Estimates, from a fitted model

Columns: ML-estimated volume per atom [Å³]; ML-estimated thermal conductivity κ [W/(m K)]; ML-estimated melting temperature [kelvins]; ML-estimated hardness [gigapascals]
strontium zinc neodymium oxide SrZnNd<sub>2</sub>O<sub>5</sub>: 14.07 2.0 1993 7.5
sodium beryllium phosphide NaBeP: 17.20 15 1438 5.1
lutetium manganese copper phosphide Lu<sub>2</sub>Mn<sub>3</sub>Cu<sub>9</sub>P<sub>7</sub>: 14.12 2.4 1401 4.75
Cs4SeO5: 24.0 0.69 908 1.45
SnS<sub>4</sub>N<sub>4</sub>O<sub>2</sub>: 19.83 2.3 479 1.46
TiAg<sub>2</sub>P<sub>2</sub>O<sub>8</sub>: 12.46 1.2 1106 4.89
intermetallic YPtTl (#189): 21.7 11 1699 3.18
CuNO6SmTe2: 15.17 1.2 1102 3.95